Predictions of a model fitted to DFT for known or invented materials (not calculations):

Q: What does ML-DD-r²SCANH with spin-orbit coupling give for Pb2Au4O8(O2) (space group #13)?
A: The predicted band gap is 1.73 eV.

Task: estimate the ML-r²SCAN+rVV10 result for Ba3Sb2 (tribarium diantimonide) (space group #122) (remark: without LO-TO splitting).
Answer: top optical phonon 119 cm-1

Task: estimate the ML-r²SCAN result for Li2PbSiTe4 (space group #218).
Answer: mean electron mass 0.47 m_e

Q: What does ML-r²SCAN+rVV10 give for AgBiSe2 (space group Pm)?
A: The mean electron mass is 0.232 m_e.

Task: estimate the ML-r²SCAN+rVV10 result for BaCaY4S8 (barium calcium yttrium sulfide) (space group #160) (remark: without LO-TO splitting).
Answer: top optical phonon 336 cm-1

Q: What does ML-HSE06 with spin–orbit coupling give for the In0.1875Al0.125Ga0.6875As–GaAs1−xPx (x = 0.0625) heterointerface, coherently strained to (001)-oriented In0.375Ga0.625P (remark: this method failed a lab check)?
A: The hole barrier from the first layer into the second is 0.06 eV.

Task: estimate the ML-r²SCAN result for Si-Sr-O-N glass (cation ratio Si:Sr = 57:43, N/(N+O) = 0.37) (remark: a learned potential made the glass).
Answer: static dielectric constant 10.4

Task: estimate the ML-r²SCAN result for the (107) surface of ScFe2Si2 (scandium iron silicide) (space group #139).
Answer: work function 4.15 eV

Q: What does ML-r²SCAN give for Nb3Au on a GaN(10-10) substrate?
A: The interface energy is 1.13 J/m².

Q: What does ML-r²SCAN give for Na4Li4ZrTiSe8 (space group #19)?
A: The hole mass is 2.01 m_e.

Q: What does ML-r²SCAN give for In8W7Se15Te7 (space group #146)?
A: The shear modulus is 13.5 GPa.

Task: estimate the ML-r²SCAN+rVV10 result for the Mg4TeSe3 (111) surface (space group #31) (from the bulk band edges).
Answer: ionization energy 6.33 eV

Task: estimate the ML-r²SCAN+rVV10 result for two-layer InNH3F3 (remark: this method failed a lab check).
Answer: work of separation 0.532 J/m²

Task: estimate the ML-r²SCAN result for Y16Lu2Mg12Zn3Si7 (space group #10).
Answer: energy of formation -0.42 eV/atom

Task: estimate the ML-PBEsol result for the Ni-Ir compound Ni3Ir (space group #25).
Answer: phonon-limited resistivity at 300 K 12.9 μΩ cm

Task: estimate the ML-r²SCAN+rVV10 result for Ag4TiSe4 (space group I-42m).
Answer: energy of formation -0.44 eV/atom

Q: What does ML-r²SCAN give for Y2Te2Se (space group R-3m) (at 300 K)?
A: The isotopically pure lattice thermal conductivity is 3.9 W/(m K).

Task: estimate the ML-r²SCAN result for SiO2/HfO2 (amorphous, oxide dipole layer with Ga/Rb = 75/25) (remark: a learned potential made the glass; this method failed a lab check; the HfO2 is largely crystalline).
Answer: threshold shift -0.564 V

Task: estimate the ML model of a dielectric-dependent hybrid with spin–orbit coupling result for the KTaxSb1−xO3 (x = 0.75)–KNbO3 heterointerface, coherently strained to (001)-oriented AgSbO3 (remark: this method failed a lab check).
Answer: hole barrier from the first layer into the second -0.41 eV

Task: estimate the ML-r²SCAN result for Hf2Al5InB2 (space group P4/mbm).
Answer: energy of formation -0.29 eV/atom

Task: estimate the ML model of a dielectric-dependent hybrid with spin–orbit coupling result for the β-(AlxGa1−x)2O3 (x = 0.625)–β-(AlxGa1−x)2O3 (x = 0.75) heterointerface, coherently strained to (001)-oriented β-In0.25Ga1.75O3 (remark: this method failed a lab check).
Answer: electron barrier from the first layer into the second 0.15 eV

Task: estimate the ML-r²SCAN result for TmMoO4 (thulium molybdenum oxide) (space group #141) (at 300 K).
Answer: isotopically pure lattice thermal conductivity 6.5 W/(m K)

Q: What does ML-r²SCAN give for YAg on GaN(10-10)?
A: The interface energy is -0.83 J/m².

Q: What does an ML model of the study of a defect (r²SCAN, against HSE06's band edges) give for an interstitial H atom in In3AlO6 (indium aluminum oxide) (space group #148) (remark: further charges may be stable)?
A: The defect's formation energy in mid-gap, under the growth that favours it is 0.06 eV.

Task: estimate the ML-r²SCAN result for ZrGe on an AlSb(110) substrate.
Answer: interface energy 0.92 J/m²

Task: estimate the ML-r²SCAN+rVV10 result for Ge11H9ClTi2O4 (space group #2).
Answer: predicted band gap 0.85 eV

Task: estimate the ML-r²SCAN result for the (112) surface of SrTiIn4 (space group Cmcm).
Answer: work function 3.77 eV

Q: What does ML-r²SCAN give for the Sc-Hf-Os-Rh compound Sc3Hf3Os4Rh2 (space group #123)?
A: The phonon-limited resistivity at 300 K is 3.79 μΩ cm.

Task: estimate the ML-HSE06 result for YIn3O3 (yttrium indium oxide) (space group #143).
Answer: predicted band gap 0.00 eV

Task: estimate the ML-r²SCAN result for K4Yb14MgGa5 (space group P3).
Answer: plasma frequency 1.02 eV

Task: estimate the ML-r²SCAN result for the Pd-Hf-In compound PdHf2In4 (space group #139).
Answer: plasma frequency 4.03 eV

Task: estimate the ML model of a dielectric-dependent hybrid with spin–orbit coupling result for the YAlxIn1−xO3 (x = 0.25)–BiGaxY1−xO3 (x = 0.5) heterointerface, coherently strained to (001)-oriented KNbO3 (remark: this method failed a lab check).
Answer: hole barrier from the first layer into the second -0.86 eV